Estimated by a model fitted to DFT

[ML-predicted hybrid DFT (HSE06)] fluorite-type CaF2, platinum hopping between interstitial positions, neutral charge state: migration barrier = 1.11 eV
[surrogate DFT (r2SCAN)] ZrO2 (P21/c), Bi migration by the interstitial mechanism, monoclinic, charge -1: migration barrier = 1.8 eV
[estimated DFT (r2SCAN)] Si, platinum hopping between interstitial positions, 1+ charge state: migration barrier = 0.36 eV
[ML-estimated hybrid DFT (HSE06)] HfO2 (P21/c), In migration by the interstitial mechanism, monoclinic, charge +3: migration barrier = 2.37 eV
[ML-DFT (r2SCAN)] Si3N4 (P63/m), O migration by the interstitial mechanism, β-phase, charge +2: migration barrier = 1.29 eV
[ML-estimated hybrid DFT (HSE06)] ZnS (F-43m), Nb migration by the vacancy mechanism, zinc-blende, on Zn's site, paired with a vacancy of Zn, charge -1: migration barrier = 1.65 eV
[surrogate DFT (r2SCAN)] AlN, migration of the Li(Al)–V(Al) pair, 5- charge state: migration barrier = 2.15 eV
[ML-estimated hybrid DFT (HSE06)] rhombohedral LiTaO3, platinum hopping between interstitial positions, 2+ charge state: migration barrier = 2.21 eV
[ML-estimated hybrid DFT (HSE06)] bixbyite Sc2O3, niobium hopping between interstitial positions, 1+ charge state: migration barrier = 1.97 eV
[ML-predicted DFT (r2SCAN)] ZnTe, tantalum hopping between interstitial positions, 4+ charge state: migration barrier = 1.61 eV
[ML-hybrid DFT (HSE06)] α-quartz GeO2, nitrogen hopping between interstitial positions, 1+ charge state: migration barrier = 1.81 eV
[surrogate DFT (r2SCAN)] wurtzite BeO, gallium hopping between interstitial positions, 1+ charge state: migration barrier = 0.82 eV
[ML-estimated DFT (r2SCAN)] corundum Al2O3, nitrogen hopping between interstitial positions, 1+ charge state: migration barrier = 2.57 eV
[estimated DFT (r2SCAN)] bulk 2H-WSe2, boron hopping between interstitial positions, 1+ charge state: migration barrier = 1.12 eV
[estimated DFT (r2SCAN)] GaN, migration of the Mn(Ga)–V(Ga) pair, 2- charge state: migration barrier = 2.36 eV
[surrogate hybrid DFT (HSE06)] CdTe (F-43m), W migration by the vacancy mechanism, zinc-blende, on Cd's site, paired with a vacancy of Cd, charge +2: migration barrier = 1.87 eV